Estimated by a model fitted to DFT

Formula	Theory	Remark	Work of separation W_sep [J/m2]
RbTmO2(10-14) [R-3m] on an Au2O3(010) [Fdd2] substrate	estimated r2SCAN+rVV10	-	1.61
W5Si3(100) [I4/mcm] on a MgTe2(100) [Pa-3] substrate	estimated r2SCAN+rVV10	this method failed a lab check: work of separation	1.85
Fm-3m HfN(100) on Fm-3m Mg2Ge(111)	estimated r2SCAN+rVV10	this method failed a lab check: work of separation	1.09
I4/mcm Ta2Ni(110) on Pm-3m PrB6(111)	estimated r2SCAN+rVV10	-	3.98